Rough figures, taken from calculations and perturbed at random

## corundum (Al2O3), C_O-F_O pair
approximate HSE06 results
remark: C_O–F_O(+4) may not be converged
ε(+4/+3) − E_V: 1.51 eV

## m-HfO2, Nb atom occupying a Hf site next to a Si atom occupying a Hf site
approximate HSE06 results
transition level above valence band (+1/0): 4.14 eV

## Hf0.5Zr0.5O2 in hafnia's polar orthorhombic form, with Hf and Zr in alternate (001) planes, C on the O sublattice paired with a single Sr atom replacing Hf at nearest-neighbour distance
approximate HSE06 results
-3/-4 level, VBM-referenced: 4.26 eV

## 4H-SiC (P63mc), interstitial O atom immediately neighbouring a single Ti atom replacing Si
approximate HSE06 results
transition level above valence band (0/-2): 2.57 eV

## bixbyite Y2O3, F at a site normally held by O adjacent to substitutional Ca on the Y site
approximate HSE06 results
remark: a level of Ca_Y–F_O(-1) may be missing
thermodynamic 0/-1 level above the valence band: 5.28 eV

## zinc-blende ZnS, H atom at an interstitial site
approximate HSE06 results
(+1/-1) level measured from the valence band maximum: 2.3 eV

## monoclinic ZrO2 (P21/c), C_O-Mg_Zr pair
approximate HSE06 results
transition level for 0/-2 relative to the VBM: 3.23 eV

## β-Ga2O3, substitutional Be on the Ga site next to C occupying one O site
approximate HSE06 results
position of the -1/-2 level above the VBM: 4.4 eV

## bixbyite Sc2O3, F_O-F_O pair
approximate HSE06 results
thermodynamic +2/0 level above the valence band: 4.86 eV

## c-Si, C on Si's site next to interstitial Cl
approximate HSE06 results
remark: the host may rearrange around C_Si–Cl_i(0)
0/-1 charge-state transition energy above the VBM: 0.76 eV

## CaF2 (Fm-3m), Na substituting for Ca paired with a vacant F site at nearest-neighbour distance
approximate HSE06 results
position of the -1/-2 level above the VBM: 9.27 eV

## 2H-WS2, nearest-neighbour configuration of a vacancy on the S sublattice and Re on the W sublattice
approximate HSE06 results
transition level above valence band (+1/0): 0.02 eV